All values below are estimates from a machine-learned model of what the named method would give, not calculations or measurements. Some random noise has been added.

Using ML-predicted HSE06, we find that the neutral-pair binding energy for the Ti interstitial directly beside Cl at a site normally held by O in La2O3 (P-3m1) is about 0.0 eV.
The neutral-pair binding energy obtained with ML-predicted HSE06 for substitutional In on the Ge site and one C atom in an interstitial position on neighbouring sites in SiGe, ordered as zinc blende (the real alloy is random) is 1.0 eV.
Next is the interface between Sn(100) and C49-type HfSi2(111) containing 7.0 atoms/nm² of Al (remark: this method has passed no lab check, and failed one on pairs that react), where ML-predicted r2SCAN+rVV10 puts the relaxed work of separation (cost per unit area of detaching the film, with the impurity on the more favourable face) at 1.51 J/m².
Here the relaxed separation work (lower of the values for leaving the impurity on the film or on the substrate) for the Ta(110)/Pd2Si(10-11) (Fe2P structure) stack with Cl impurities at 8.2e14 cm⁻² between the layers (remark: this method has passed no lab check, and failed one on pairs that react) is given by ML-predicted r2SCAN+rVV10 as about 0.5 J/m².
Checked the ML-predicted HSE06 incremental binding energy (separate cluster and interstitial minus the combined complex, all neutral) for a cluster of two Se substituted next to a vacancy in Si after capturing the Ru_i defect and got about 2.2 eV.
We report the ML-predicted HSE06 pair stabilization energy (energy saved by combining two neutral defects into a neutral complex) for the first-neighbour pair formed by an interstitial Cr atom and the Ga_Ge substitutional defect in SiGe, ordered as zinc blende (the real alloy is random) as about 1.25 eV.
At the ML-predicted r2SCAN level, the interfacial dopant segregation energy for Se on the Si sublattice in the interfacial region of Ir/Si(110) (remark: an idealized interface) is -2.2 eV.
With the ML-predicted HSE06 functional, the pair binding energy (neutral charge states, negative if unbound) for the first-neighbour pair formed by Se at a site normally held by Ge and Re at a site normally held by Si in SiGe, ordered as zinc blende (the real alloy is random) works out to about 2.0 eV.
[ML-predicted HSE06] The trapping energy (energy released when the neutral cluster binds one more neutral interstitial) for interstitial Nb trapped by the dopant-decorated vacancy Ge4V in Si is 2.53 eV.
The ML-predicted HSE06 data give the incremental binding energy (separate cluster and interstitial minus the combined complex, all neutral) for interstitial F bound to a single Al2V defect in silicon as 3.31 eV.
